Estimates, from a fitted model

ML-estimated bandgap [electron volts]
Mg₀.₂Mn₀.₈SnN₂: 1.69
In₂CaSe₄: 2.16
NaGa0.6In0.4Te2: 1.37
ClSe₂O₆: 3.85
CrNdTe₃: 0.11
Ag₄Fe₃Na₂Se₆: 1.07
PrSc₀.₉₈In₀.₀₂O₃: 5.63
Cs₃Sb₂Br₀.₀₂Cl₈.₉₈: 2.93